formula	space group	functional	formation energy from the elements [eV per atom]
tetragonal CoSb₂Ir	I4/mmm	ML-r²SCAN	-0.02
Pr2(C2O4)3·6H2O	P21/c	ML-r²SCAN+rVV10	-1.52
cubic Ba₄PbZr₃O₁₂	Im3̄m	ML-r²SCAN	-3.18
monoclinic Sr₂TiSn₆NF₁₇	Cc	ML-r²SCAN+rVV10	-2.84